Estimated by a model fitted to DFT

wurtzite GaN in P6₃mc, pair made of substitutional C on the Ga site and substitutional Ca on the Ga site
functional: surrogate HSE
complex binding energy for (C_Ga-Ca_Ga)• formed from C_Ga• + Ca_Ga× (energy released on pairing): 1.52 eV